# Neural-network predictions for known or invented materials (not first-principles results)

Calculations on wurtzite-stannite copper zinc silicon selenide with ML-r2SCANh (remark: without LO-TO splitting) yield a highest Γ-point phonon frequency of 421 cm⁻¹.
With ML-r2SCAN+rVV10, we obtain for MgSb2Se2Te2 (P63mc, No. 186) (remark: without LO-TO splitting) a highest Γ-point phonon frequency of 262 cm⁻¹.
With ML-r2SCANh, we obtain for Mg2TiSe3O12 (Cmcm) (remark: without LO-TO splitting) a highest Γ-point phonon frequency of 988 cm⁻¹.
With ML-r2SCAN+U, we obtain for RhMo4VNb2O21 (P1, No. 1) (remark: without LO-TO splitting) a highest Γ-point phonon frequency of 1024 cm⁻¹.
Calculations on Fe2RhCl8 (Cm) with ML-r2SCAN+U+rVV10 (remark: without LO-TO splitting) yield a highest Γ-point phonon frequency of 395 cm⁻¹.
Calculations on delafossite CuPrO2 with ML-DFT-r2SCAN (remark: without LO-TO splitting) yield a highest Γ-point phonon frequency of 677 cm⁻¹.
Calculations on TiTl4O4 (P21/c, No. 14) with ML-r2SCAN+rVV10 (remark: without LO-TO splitting) yield a highest Γ-point phonon frequency of 747 cm⁻¹.
With ML-DFT-r2SCAN, we obtain for Nb2BRhF19 (P-1) (remark: without LO-TO splitting) a highest Γ-point phonon frequency of 1042 cm⁻¹.
Calculations on CaZn5S6 (C2/m, No. 12) with ML-DFT-r2SCAN (remark: without LO-TO splitting) yield a highest Γ-point phonon frequency of 352 cm⁻¹.
Calculations on indium tantalate (Cmcm, No. 63) with ML-DFT-r2SCAN (remark: without LO-TO splitting) yield a highest Γ-point phonon frequency of 916 cm⁻¹.
Calculations on Ir2TlMg3SeO11 (P31m, No. 157) with ML-DFT-r2SCAN (remark: without LO-TO splitting) yield a highest Γ-point phonon frequency of 744 cm⁻¹.
With ML-DFT-r2SCAN, we obtain for RbMgAsO4 (P63) (remark: without LO-TO splitting) a highest Γ-point phonon frequency of 926 cm⁻¹.
Calculations on CdGe2Mn2Si4O14 (C2, No. 5) with ML-r2SCAN+U (remark: without LO-TO splitting) yield a highest Γ-point phonon frequency of 1086 cm⁻¹.
Calculations on Zn4K7NaO4S4 (P3m1, No. 156) with ML-DFT-r2SCAN (remark: without LO-TO splitting) yield a highest Γ-point phonon frequency of 640 cm⁻¹.
With ML-DFT-r2SCAN, we obtain for Ga2Ag2TeS3 (C2, No. 5) (remark: without LO-TO splitting) a highest Γ-point phonon frequency of 341 cm⁻¹.
With ML-r2SCAN+U, we obtain for MnBaRbO4 (Pnma, No. 62) (remark: without LO-TO splitting) a highest Γ-point phonon frequency of 852 cm⁻¹.